Calculated results with some random noise added

GaN, Ca at the Ga position paired with S at the N position (Ca(Ga)–S(N)) / approximate HSE / binding energy (positive if they attract) (between neutral defects) 3.6 eV
ZnTe, Cl at the Te position paired with a vacancy on the Te sublattice (Cl(Te)–V(Te)) / approximate HSE (remark: v_Te can rearrange into a lower defect) / binding energy (positive if they attract) (Fermi level at the valence band's top) -0.75 eV
rhombohedral LaAlO₃ in R3̄c, N at the O position paired with Sr at the La position (N(O)–Sr(La)) / approximate HSE (remark: the host may rearrange around N_O–Sr_La(+1); the host may rearrange around N_O(+2)) / binding energy (positive if they attract) (N_O(+2) + Sr_La(-1) → N_O–Sr_La(+1)) 0.15 eV
wurtzite AlN in P63mc, Ge on Al's site next to Ge on Al's site / approximate HSE / binding energy (positive if they attract) (Ge_Al(-1) + Ge_Al(+1) → Ge_Al–Ge_Al(0)) 0.5 eV